Machine-learning estimates, not calculations

crystal & symmetry & case & functional & remark & result \\
\hline
4H-SiC & P63mc & single S atom replacing C paired with one Cl atom in place of a host Si atom at nearest-neighbour distance & ML-predicted HSE06 & - & stabilization energy of the pair in Cl_Si(-1) + S_C(0) → Cl_Si–S_C(-1) 3.19 eV \\
cubic Y2O3 & Ia-3 & complex of Al in place of one Y atom and As substituting for O & ML-estimated HSE06 & - & binding energy of the 0 complex 1.37 eV \\
polar orthorhombic HfO2 & - & W_Hf-Y_Hf pair & ML-HSE06 & - & binding energy (attraction positive) for W_Hf(-6) + Y_Hf(-1) → W_Hf–Y_Hf(-7) -0.53 eV \\
BN & P63/mmc & interstitial K diffusion, hexagonal, charge +1 & ML-r2SCAN & - & migration energy 0.32 eV \\
fcc Ir & - & F_Ir–V_Ir complex & ML-predicted r2SCAN & - & energy barrier for diffusion (excluding formation) 1.48 eV \\
diamond cubic Si & - & Au_Si substitutional defect adjacent to the Pt-on-Si substitution & surrogate HSE06 & shallow levels aren't counted & (0/-1) level measured from the valence band maximum 0.57 eV \\
w-AlN & - & substitutional boron on the aluminum sublattice paired with a Mn_Al substitution & ML-estimated HSE06 & shallow levels aren't counted & energy of the +1/0 transition above the valence band top 1.39 eV \\
Al2O3 & R-3c & Sr migration by the vacancy mechanism, corundum, on Al's site, paired with a vacancy of Al, charge -4 & surrogate r2SCAN & - & migration barrier 2.68 eV \\
β-Ga2O3 & - & Cu on the Ga site beside Ca at a Ga site & ML-predicted HSE06 & shallow levels aren't counted & -2/-3 thermodynamic level (from VBM) 3.32 eV \\
β-Si3N4 & - & first-neighbour pair formed by the Mn-on-Si substitution and Ga substituting for Si & surrogate HSE06 & shallow levels aren't counted & ε(+1/0) measured down from the conduction band edge 5.69 eV \\
α-quartz GeO2 & P3121 & complex of iodine replacing an oxygen atom and a nitrogen atom at an interstitial site & surrogate HSE06 & - & binding energy (attraction positive) for I_O(+1) + N_i(+1) → I_O–N_i(+2) -0.51 eV \\
In2O3 & - & Re_In–V_In pair [-1], bixbyite & surrogate r2SCAN & - & migration barrier 3.01 eV \\
rhombohedral LaAlO3 & - & Cd in place of one La atom next to F substituting for O & estimated HSE06 & - & binding energy (positive if they attract) (Cd_La(+1) + F_O(+1) → Cd_La–F_O(+2)) 0.06 eV \\
wurtzite GaN & - & vacancy on the Ga sublattice and the I-on-N substitution side by side & ML-HSE06 & - & binding energy evaluated at the conduction band's bottom 4.59 eV \\
Ge-I & - & 1NN complex of C at a site normally held by Ge with a single Sb atom replacing Ge & surrogate HSE06 & - & binding energy for all-neutral constituents 0.06 eV \\
HfSiO4 & I41/amd & nearest-neighbor pair of a Te_O substitution and Mg on the Hf site & ML-predicted HSE06 & - & energy lowering upon pairing, Mg_Hf(0) + Te_O(+4) → Mg_Hf–Te_O(+4) 3.87 eV \\
molybdenite (MoS2) & P63/mmc & one Na atom in place of a host Mo atom with one Mn atom in an interstitial position as its nearest neighbour & ML-HSE06 & - & binding energy for all-neutral constituents 3.92 eV \\
monoclinic ZrO2 & - & Ti_Zr-W_Zr pair & surrogate HSE06 & shallow levels aren't counted & transition level for +2/+1 relative to the VBM 3.04 eV \\
zinc-blende SiGe & - & Pt_Si-V_Si pair, an ordered alloy & estimated HSE06 & shallow levels aren't counted & 0/-1 thermodynamic level (from VBM) 0.47 eV \\
zinc-blende GaAs & - & complex of the F interstitial and the C-on-As substitution at nearest-neighbour separation & surrogate HSE06 & - & binding energy (positive if they attract) (C_As(-1) + F_i(-1) → C_As–F_i(-2)) -0.27 eV \\
diamond & - & nearest-neighbour configuration of one K atom in an interstitial position and a single C vacancy & estimated HSE06 & shallow levels aren't counted & energy of the 0/-1 transition above the valence band top 2.46 eV \\
InGaZnO4 & P2/m & Y on Ga's site next to a vacancy of Zn, an ordered alloy & estimated HSE06 & - & binding energy with pair and constituents neutral 0.49 eV \\
zinc-blende GaSb & F-43m & Ti on Ga's site next to a vacancy of Ga & surrogate HSE06 & - & charge-neutral pair binding energy 1.16 eV \\
Au & - & F_int, fcc & ML-estimated r2SCAN & - & activation energy for migration 0.34 eV \\